amorphous HfO2 with a largely disordered BeMo overlayer, interfacial oxygen 2 nm⁻² by ML-DFT-r2SCAN (remark: a learned potential made the glass; this method failed a lab check) => effective work function 4.0 eV
amorphous ZrO2 with a Bi3Zr overlayer, interfacial oxygen 4.5 nm⁻² by ML-DFT-r2SCAN (remark: a learned potential made the glass; this method failed a lab check) => effective work function 4.1 eV
amorphous HfO2 with a largely disordered PtY overlayer, interfacial oxygen 2 nm⁻² by ML-DFT-r2SCAN (remark: a learned potential made the glass; this method failed a lab check) => effective work function 3.5 eV
amorphous SiO2 with a crystalline WSrC2 overlayer by ML-DFT-r2SCAN (remark: a learned potential made the glass; this method failed a lab check) => effective work function 3.2 eV
crystalline Ir3MoN4 on amorphous ZrO2 with 4.5 O/nm² between them by ML-DFT-r2SCAN (remark: a learned potential made the glass; this method failed a lab check) => effective work function 5.0 eV
amorphous HfO2 with an Au3Pt overlayer, interfacial oxygen 2 nm⁻² by ML-DFT-r2SCAN (remark: a learned potential made the glass; this method failed a lab check) => effective work function 5.8 eV
amorphous SiO2 with an Y3Ba overlayer by ML-DFT-r2SCAN (remark: a learned potential made the glass; this method failed a lab check) => effective work function 2.9 eV
amorphous HfSiO4 with a crystalline Ta overlayer by ML-DFT-r2SCAN (remark: a learned potential made the glass; this method failed a lab check) => effective work function 4.1 eV